# Learned estimates of DFT results for known or invented materials (not first-principles results)

a-Si20.8La17.7O48.6N12.9
functional: ML-r2SCAN+rVV10
remark: a learned potential made the glass
mass density: 4.68 g/cm^3

triclinic RbGaH3 in P-1, no. 2
functional: ML-r2SCAN meta-GGA
G: 5.9 GPa

orthorhombic NaSrBi2 in Cmm2, no. 35
functional: ML-r2SCAN meta-GGA
bulk modulus B: 27.7 GPa

orthorhombic Lu2Se2O in Pnma, no. 62, substitutional S on the O site (SO), in the growth limit that most favours this defect
functional: ML-r2SCAN+rVV10 with HSE06 band edges
remark: further charges may be stable
formation energy with the Fermi level at midgap: 1.57 eV

cubic InP in F-43m, no. 216, Pd in an interstitial position (Pd(i))
functional: an ML model of the study of a defect (r2SCAN+rVV10, against HSE06's band edges)
remark: further charges may be stable
energy of formation of the defect with the Fermi energy at the gap centre, in the growth limit that favours it: 1.86 eV

Y4RhS2 in Cmcm, (110) surface
functional: ML-r2SCAN+rVV10
vacuum work function: 3.07 eV

C2/m Hf2Te(001) on P-1 Mg2V2O7(001)
functional: ML-r2SCAN+rVV10
remark: this method failed a lab check
interface separation energy: 1.38 J/m2

iron-niobium-boron amorphous alloy (76 at.% Fe, 7 at.% Nb and 17 at.% B)
functional: ML-r2SCAN meta-GGA
remark: a learned potential made the glass
mass density: 7.52 g/cm^3

Pt2B in Fm-3m
functional: ML-r2SCAN meta-GGA
remark: without LO-TO splitting
highest-frequency Γ mode without LO–TO splitting: 453 cm⁻¹

BeTe(110)/TiNi2Ga interface
functional: ML-r2SCAN meta-GGA
interfacial energy γ: 0.75 J/m2

amorphous gallium-tellurium-selenium-sulfur (13 at.% Ga, 22 at.% Te, 52 at.% Se and 13 at.% S)
functional: an ML model of a learned potential
mass density: 4.55 g/cm^3

amorphous germanium-silicon-selenium-sulfur (6 at.% Ge, 22 at.% Si, 61 at.% Se and 11 at.% S)
functional: ML-HSE06 hybrid DFT
remark: a learned potential made the glass
estimated electronic band gap ignoring tail states: 2.76 eV

trigonal Nd2O2S in P-3m1, no. 164, substitutional Mg on the Nd site (MgNd)
functional: ML-HSE06 hybrid DFT
remark: further charges may be stable; 4f levels left out
charge-state transition level (0/−) referenced to the VBM: 0.47 eV

tetragonal Y2Mg2Ga3 in P-4m2, no. 115
functional: ML-r2SCAN meta-GGA
intraband plasma frequency: 3.46 eV

triclinic Rb2LiAsS4 (010) surface in P-1, no. 2, from the bulk band edges
functional: ML-r2SCAN+rVV10
VBM depth below vacuum: 4.59 eV

orthorhombic BaCuTiS3 in Cmcm, no. 63
functional: ML-r2SCAN and HSE06
static εr: 21.0